* Sr2ZnP2 (Cmc2_1): ML-hybrid DFT (HSE06) electronic permittivity 7.87
* PdPo3O8 (C2/c): ML-DFT (r2SCAN) electronic permittivity 8.02
* RbTeHP3O10 (C2/c): ML-hybrid DFT (HSE06) electronic permittivity 2.68
* Gd3YO6 (Ia-3): ML-HSE06, on the structure from r2SCAN electronic permittivity 3.68
* C6H14N4 (P21/c): ML-hybrid DFT (HSE06) electronic permittivity 2.58
* K4Rb2Na3Bi3F18 (P1): ML-hybrid DFT (HSE06) electronic permittivity 2.17
* Mg2ZnV2O8 (P-1): ML-HSE06, on the structure from r2SCAN+U electronic permittivity 3.65
* CsLaF4 (I4/m): ML-DFT (r2SCAN) electronic permittivity 2.39
* Sr3NbF10 (Cmcm): ML-r2SCAN and HSE06 electronic permittivity 2.33
* RbBe2(AlO3)F2 (R-3c): ML-hybrid DFT (HSE06) electronic permittivity 2.24
* Ag2WS4 (P-42m): ML-r2SCAN and r2SCAN+rVV10 electronic permittivity 5.06
* Gd9Ga2BiO18 (R-3): ML-DFT (r2SCAN) electronic permittivity by r2SCAN 4.37
* KSbP2S6 (P2_1): ML-DFT (r2SCAN) electronic permittivity 5.28
* MnIn4I6 (P4/mnc): ML-r2SCAN and r2SCAN+rVV10 electronic permittivity 7.33
* CsCeSe2 (Pm): ML-hybrid DFT (HSE06) electronic permittivity 4.62
* Mg3GaN3 (P2_1/c): ML-DFT (r2SCAN) electronic permittivity by r2SCAN 5.13
* Cs3Nb4Sb3O16 (C2/c): ML-hybrid DFT (HSE06) electronic permittivity 3.60
* Cu16SnGe3O16 (C2/c): ML-hybrid DFT (HSE06) electronic permittivity 4.92
* NbV3As3P3O24 (Pmmm): ML-hybrid DFT (HSE06) electronic permittivity 3.53
* H3VO4 (C2/m): ML-hybrid DFT (HSE06) electronic permittivity 3.06
* Rb4TeSe (P4/mmm): ML-DFT (r2SCAN) electronic permittivity by r2SCAN 3.15
* NaSc5Se8 (C2/m): ML-hybrid DFT (HSE06) electronic permittivity 6.96
* LiBaAl3N4 (Cm): ML-r2SCAN and r2SCAN+rVV10 electronic permittivity 5.03
* BeSn2Bi2F14 (P-1): ML-r2SCAN+rVV10 and HSE06 electronic permittivity 2.68
* MgFe2O4 (C2/m): ML-hybrid DFT (HSE06) electronic permittivity 4.38
* Al3In5Ga2Sn5O25 (P2/m): ML-DFT (r2SCAN) electronic permittivity 3.87
* MgMn3TiO8 (P1): ML-r2SCAN+U and HSE06 electronic permittivity 4.77
* Au2TeO6 (P2_1/c): ML-r2SCAN and HSE06 electronic permittivity 5.10
* Sr4CeO6 (R-3c): ML-hybrid DFT (HSE06) electronic permittivity 3.66
* Rb3Mn4Mo2H3O18F6 (P-1): ML-hybrid DFT (HSE06) electronic permittivity 2.91
* Mn4AlB5O12Te (I-4): ML-hybrid DFT (HSE06) electronic permittivity 3.50
* Na2CaV4O12 (P21/c): ML-DFT (r2SCAN) electronic permittivity 3.36